Machine-learning estimates, not calculations

According to surrogate r2SCAN+rVV10, a divanadium carbide (111)/platinum(II) sulfide (110) junction (remark: this method failed a lab check: work of separation) has an ideal work of separation (W$_{sep}$) of 3.83 J/m². At the surrogate r2SCAN+rVV10 level, a niobium monoboride (111)/Ca$_{2}$PI (0001) junction (remark: this method failed a lab check: work of separation) shows an ideal work of separation (W$_{sep}$) of 0.39 J/m². At the surrogate r2SCAN+rVV10 level, a Nb$_{3}$B$_{4}$ (001)/lutetium niobate (010) junction (remark: this method failed a lab check: work of separation) shows an ideal work of separation (W$_{sep}$) of 1.79 J/m². At the surrogate r2SCAN+rVV10 level, a Sr$_{3}$Sn$_{2}$O$_{7}$ (100)/rubidium hydride (100) junction shows an ideal work of separation (W$_{sep}$) of 0.83 J/m². At the surrogate r2SCAN+rVV10 level, a nickel antimonide (10-11)/praseodymium oxybromide (001) junction (remark: this method failed a lab check: work of separation) shows an ideal work of separation (W$_{sep}$) of 0.49 J/m². At the surrogate r2SCAN+rVV10 level, I4/mmm In(110) on Fm-3m Cs2ZrCl6(100) (remark: this method failed a lab check: work of separation) shows an ideal work of separation (W$_{sep}$) of 0.18 J/m². According to surrogate r2SCAN+rVV10, a tin dioxide (101)/lead sesquioxide (10-2) junction has an ideal work of separation (W$_{sep}$) of 1.13 J/m². At the surrogate r2SCAN+rVV10 level, a manganese antimonide (10-10)/ScRh$_{3}$ (100) junction shows an ideal work of separation (W$_{sep}$) of 3.23 J/m². At the surrogate r2SCAN+rVV10 level, a TmTl (110)/zinc germanium phosphide (100) junction (remark: this method failed a lab check: work of separation) shows an ideal work of separation (W$_{sep}$) of 2.04 J/m². According to surrogate r2SCAN+rVV10, a potassium iodide (100)/thulium oxyiodide (001) junction has an ideal work of separation (W$_{sep}$) of 0.17 J/m². According to surrogate r2SCAN+rVV10, Ca(001) on TaN-ended TaN(11−21) (ε-TaN structure) (remark: this method has passed no lab check, and failed one on pairs that react) has a separation work of 1.95 J/m². According to surrogate r2SCAN+rVV10, a PtCoO$_{2}$ (0001)/zirconium silicon sulfide (001) junction has an ideal work of separation (W$_{sep}$) of 3.29 J/m².